Rough figures, taken from calculations and perturbed at random.

In this work, the substitutional impurity energy in the second atomic plane of germanium, referenced to the principal interface site for boron occupying the germanium site at the interface of GaAs grown on (110)-oriented germanium (sheet concentration of 1.46×10¹⁴ atoms/cm²) at the approximate HSE level is about 0.01 eV.
This section concerns a Mg dopant on a B site complexed with a B monovacancy in c-BN (remark: Mg_B–v_B(+1) can rearrange into a lower defect; the host may rearrange around Mg_B–v_B(+1); Mg_B–v_B(0) can rearrange into a lower defect; Mg_B–v_B can rearrange into a lower defect), whose Ec − ε(+/0) in approximate HSE is 6.0 eV.
Approximate HSE ε(+/0) − Ev for a Re dopant on a Mo site complexed with a Se dopant on a S site in 2H-MoS2: 0.64 eV.
In the case of a B dopant on a Ga site complexed with a C dopant on a Ga site in hexagonal GaN, the pair binding energy for neutral defects (positive = bound) from approximate HSE is about 0.46 eV.
Property: ε(0/-) − Ev; system: a Sc dopant on a Zr site complexed with a Ta dopant on a Zr site in monoclinic ZrO2; approximate HSE value: 4.8 eV.
Property: segregation energy with respect to a bulk site; system: substitutional Ga on Si site 3 (2 Ge and 2 Si neighbours) in plane 2 of the a-Ti0.50(Si,Ge)0.50/Si0.5Ge0.5 contact (wide sample 6); approximate r2SCAN (VASP, relaxed, k points: 3) value: -0.2 eV.
System: diffusion of interstitial Ru in GeO2 (P3121, trigonal, α-quartz, charge state +1, unpaired electrons: 3); functional: approximate r²SCAN; barrier to migration in the [0 0 1] direction: 0.42 eV.
For reference, the approximate HSE metastable Ec − ε(+/0) for a P dopant on a Te site complexed with a Cd monovacancy in zinc-blende CdTe (remark: the host may rearrange around P_Te–v_Cd(+1); the host may rearrange around P_Te–v_Cd(0); P_Te–v_Cd can rearrange into a lower defect) is about 1.11 eV.
Density functional theory with approximate r2SCAN+rVV10 with HSE06 band edges puts the VBM of the film relative to the substrate for Si2N2O (110)/Mg2SiO4 (010) at 1.63 eV.
For a S dopant on an O site complexed with a K interstitial defect in α-quartz SiO2 (remark: S_O–K_i(+2) is lower with its parts further apart; S_O–K_i(+1) is lower with its parts further apart), approximate r²SCAN gives the ε(2+/+) − Ev as about -0.8 eV.
In approximate HSE, the pair binding energy for (Ta_Hf-N_i) (q = -3) formed from Ta_Hf (q = 0) + N_i (q = -3) (positive = bound) associated with a Ta dopant on a Hf site complexed with a N interstitial defect in monoclinic HfO2 (P21/c, monoclinic) (remark: Ta_Hf–N_i can rearrange into a lower defect; N_i(-3) can rearrange into a lower defect; the host may rearrange around N_i(-3); N_i can rearrange into a lower defect) is about 0.54 eV.
In the case of a-Ti0.50Si0.50/Si interface model 1 with Sb_Si in plane 3 (site 3, 4 Si in the first shell), the change in electron Schottky barrier height from approximate r2SCAN (VASP, relaxed) is -0.25 eV.
With exchange and correlation described by approximate r²SCAN, the ε(-/2-) − Ev for a N-on-B antisite defect complexed with a H interstitial defect in h-BN (remark: the host may rearrange around N_B–H_i(-1)) is about 4.04 eV.
The approximate HSE result for the interface segregation energy with respect to a bulk-like site in In0.25Ga0.75As of N in place of As at the interface of In0.25Ga0.75As on GaAs(001) (1.56×10¹⁴ per cm²) is -0.01 eV.
For a system consisting of a Ti dopant on a Hf site complexed with an Y dopant on a Hf site in ordered Hf0.5Zr0.5O2 (Pc, monoclinic, atomically ordered alloy), the approximate HSE ε(-/2-) − Ev is 4.26 eV.
The table lists the approximate HSE pair binding energy for neutral defects (positive = bound) for S on O's site next to a vacancy of O in α-quartz SiO2 (P3221) as about 0.23 eV.
The approximate HSE06 with spin–orbit coupling value of the CBM of the second layer relative to the first layer for an AlxGa1−xN (x = 0.9375)/AlxGa1−xN (x = 0.8125) heterostructure, (0001) orientation, at the in-plane lattice constant of GaN is -0.17 eV.
We consider a Ge dopant on an Y site complexed with a Si dopant on an Y site in cubic Y2O3, for which the approximate HSE pair binding energy for neutral defects (positive = bound) is 3.3 eV.
